The following values are all machine-learning estimates of the named functional's results, rather than calculations or measurements. Some random noise has been added.

The estimated HSE06 hybrid DFT number for the pair stabilization energy (energy saved by combining two neutral defects into a neutral complex) of a defect pair in 1L-MoTe2 with the iron-on-Te substitution next to a vacancy left by a missing Te atom is 0.2 eV.
With estimated r²SCAN+rVV10, the interfacial work of separation for a layer of Sn(100) on a substrate of Mo-ended Mo2B(001) with 2.7 carbon atoms per square nanometre sandwiched between them (remark: this method has passed no lab check, and failed one on pairs that react) is about 2.6 J m-2.
Based on estimated r2SCAN meta-GGA, the segregation energy (final minus initial energy as the dopant leaves the semiconductor interior for the best interface site) for the scandium interstitial located at the Ge(111)/Sn boundary (remark: an idealized interface) is estimated at -2.1 eV.
Density functional theory with estimated r²SCAN+rVV10 puts the relaxed adhesion energy (work per area to split the interface, minimized over which surface keeps the impurity) for baddeleyite-type HfO2(-111) coated with Ru(0001), with 6.9 atoms/nm² of zirconium at the boundary (remark: this method failed a lab check: a work of adhesion's change between two substrates) at 2.1 J m-2.
With the estimated HSE06 hybrid DFT functional, the overall binding energy for the dopant-decorated vacancy AsC2V in diamond cubic Si (Fd-3m) (remark: all defects neutral) works out to about 2.95 eV.
For the interfacial work of separation (both surfaces relaxed, impurity retained by the one that binds it more strongly) of Nb(110) bonded to Ta2B(101) with nitrogen at 1/4 monolayer coverage in between (remark: this method has passed no lab check, and failed one on pairs that react), estimated r²SCAN+rVV10 yields 4.56 J m-2.
